Surrogate-model predictions

Calculations on the titanium disilicide (021) [Cmcm]/dysprosium(0001) [P6_3/mmc] interface with ML-estimated r²SCAN+rVV10 yield a work of separation of 3.16 J m-2.
With ML-estimated r²SCAN+rVV10, we obtain for the diiron boride (211) [I4/mcm]/platinum(111) [Fm-3m] interface a work of separation of 4.73 J m-2.
Calculations on the Ti8Se3(001) [C2/m]/ruthenium(10-10) [P6_3/mmc] interface with ML-estimated r²SCAN+rVV10 yield a work of separation of 4.42 J m-2.
With ML-estimated r²SCAN+rVV10, we obtain for the bismuth stannate (110) [Fd-3m]/lanthanum aluminate (10-14) [R-3c] interface a work of separation of 1.29 J m-2.
Calculations on the SrMg(100) [Pm-3m]/ZrCoBi(110) [F-43m] interface with ML-estimated r²SCAN+rVV10 (remark: this method failed a lab check: work of separation) yield a work of separation of 1.99 J m-2.
With ML-estimated r²SCAN+rVV10, we obtain for Fm-3m Ir(100) on P6/mmm NbB2(10-11) a work of separation of 4.74 J m-2.
With ML-estimated r²SCAN+rVV10, we obtain for the YGe(111) [Cmcm]/tungsten mononitride (0001) [P-6m2] interface a work of separation of 3.78 J m-2.
With ML-estimated r²SCAN+rVV10, we obtain for Pnma TiSi(001) on Pm-3m RuAl(111) a work of separation of 5.12 J m-2.
With ML-estimated r²SCAN+rVV10, we obtain for the Cu3Au(100) [Pm-3m]/nickel diantimonide (010) [Pnnm] interface a work of separation of 2.01 J m-2.
Calculations on the indium monotelluride (100) [Fm-3m]/germanium telluride (110) [Fm-3m] interface with ML-estimated r²SCAN+rVV10 (remark: this method failed a lab check: work of separation) yield a work of separation of 0.49 J m-2.
Calculations on Fm-3m ScN(100) on I-42m Ag2BaGeS4(001) with ML-estimated r²SCAN+rVV10 yield a work of separation of 0.7 J m-2.
With ML-estimated r²SCAN+rVV10, we obtain for the LaCuO3(10-14) [R-3c]/potassium chloride (110) [Fm-3m] interface (remark: this method failed a lab check: work of separation) a work of separation of 0.41 J m-2.